Surrogate-model predictions

{"compound": "monoclinic HfO2", "space_group": "P21/c", "system": "Zr replacing a Hf atom beside B in place of one Hf atom", "method": "surrogate HSE06", "binding energy of the pair in charge state -1 [eV]": 0.09}